Values estimated by a neural network

1. amorphous Ge44Zn37W14Hf5 oxide: ML-r2SCAN (remark: a learned potential made the glass) static dielectric constant 10.2
2. Nb2CuS6 in bilayer form: ML-r2SCAN+rVV10 (remark: this method failed a lab check) work of separation 0.348 J/m²
3. amorphous Al39As33Sc20La8 oxynitride with 11% N: ML-HSE06 (remark: a learned potential made the glass) estimated gap with tail states 4.38 eV
4. La2Zr2Se7 (space group Fd-3m), Zr vacancy: ML-HSE06 (remark: further charges may be stable) transition level above valence band (+1/0) 0.34 eV
5. CaZn2O3 (space group Immm), substitutional S on the O site: ML-HSE06 (remark: further charges may be stable) transition level above valence band (+1/0) 0.41 eV
6. CuGaS2 (space group P-3m1): ML-r2SCAN+rVV10 (remark: without LO-TO splitting) top optical phonon 392 cm⁻¹
7. TaCo5Si4(105) surface (space group P4/mmm): an ML model of the study of adsorption in HSE06 (starting from r2SCAN's structures) adsorption energy of S by HSE06 -2.45 eV
8. SrMnO3 (100) [Pm-3m] covered by As2Te3 (001) [C2/m]: ML-r2SCAN+rVV10 with HSE06 band edges valence offset (film less substrate) 1.44 eV
9. amorphous Ge0.13S0.87: ML-r2SCAN+rVV10 (remark: a learned potential made the glass) Young's modulus 10.6 GPa
10. Mg2NiIr (space group R3m): ML-r2SCAN bulk modulus 116 GPa
11. Mo (space group Im-3m), Pt at infinite dilution: ML-r2SCAN heat of solution from its element 0.33 eV
12. VPO4·2H2O (space group P21/c): ML-r2SCAN+U hole mass 8.9 m_e